Machine-learning estimates, not calculations

When an extra N atom between lattice sites and the Cu interstitial on neighbouring sites in monoclinic HfO2 is calculated with ML-estimated HSE06 (remark: shallow levels aren't counted), the +4/+3 ionization level above the VBM is 1.49 eV. We ran ML-predicted HSE06 on Ti on the Ge site beside a Be_Ge substitution in quartz-type GeO2 (remark: shallow levels aren't counted) and found that its location of ε(+1/0) above the valence band edge is 0.86 eV. When the Te_O-Ti_In complex in bixbyite In2O3 in Ia-3 is calculated with ML-HSE06 (remark: shallow levels aren't counted), the transition level above valence band (+5/+3) is 0.59 eV. When S on Ge's site next to interstitial Mn in germanium is calculated with ML-HSE06 (remark: shallow levels aren't counted), the ε(+1/0) above the valence band maximum is 0.72 eV. When N on the Si sublattice and substitutional Al on the C site side by side in 4H-SiC in P63mc is calculated with ML-estimated HSE06 (remark: shallow levels aren't counted), the (+1/0) level measured from the valence band maximum is 0.83 eV. We ran ML-predicted HSE06 on a complex of C substituting for N and I substituting for N at nearest-neighbour separation in beta-Si3N4 in P63/m (remark: shallow levels aren't counted) and found that its ε(+1/-1) above the valence band maximum is 4.06 eV. We ran surrogate HSE06 on Sn substituting for Ge next to the Ag-on-Ge substitution in zinc-blende SiGe in F-43m (an ordered alloy) (remark: shallow levels aren't counted) and found that its transition level above valence band (+1/0) is 0.01 eV. When the nearest-neighbour configuration of substitutional Se on the O site and a vacant O site in B1 MgO is calculated with ML-HSE06 (remark: shallow levels aren't counted), the (+3/+2) level measured from the valence band maximum is 0.34 eV. We ran estimated HSE06 on the Sr-on-Si substitution and the P-on-Si substitution on neighbouring sites in alpha-quartz SiO2 in P3221 (remark: shallow levels aren't counted) and found that its +2/+1 thermodynamic level (from VBM) is 0.64 eV. When substitutional lanthanum on the oxygen sublattice paired with the oxygen vacancy in hexagonal La2O3 in P-3m1 is calculated with ML-HSE06 (remark: shallow levels aren't counted), the -1/-3 charge-state transition energy above the VBM is 4.88 eV. When a complex of an In atom occupying an Al site and Ti replacing an Al atom in α-Al2O3 in R-3c is calculated with ML-estimated HSE06 (remark: shallow levels aren't counted), the ε(0/-1) above the valence band maximum is 6.11 eV. We ran ML-predicted HSE06 on the Al_Ti-Ca_Sr complex in tetragonal SrTiO3 in I4/mcm (remark: shallow levels aren't counted) and found that its position of the +1/-1 level above the VBM is 0.42 eV. We ran ML-predicted HSE06 on the 1NN complex of the Al monovacancy with P on the O sublattice in rhombohedral LaAlO3 (remark: shallow levels aren't counted) and found that its (+4/+2) level measured from the valence band maximum is 1.77 eV. When an extra Cr atom between lattice sites and Sb on the Ti sublattice side by side in rutile TiO2 is calculated with surrogate HSE06 (remark: shallow levels aren't counted), the position of the +2/+1 level above the VBM is 2.91 eV. When the 1NN complex of one Sr atom in place of a host Be atom with substitutional Nb on the Be site in wurtzite BeO is calculated with ML-HSE06 (remark: shallow levels aren't counted), the +3/+2 level relative to the VBM is 2.54 eV. When Cd on Ga's site next to Cl on As's site in zinc-blende GaAs is calculated with ML-HSE06 (remark: shallow levels aren't counted), the +1/-1 ionization level above the VBM is 1.26 eV.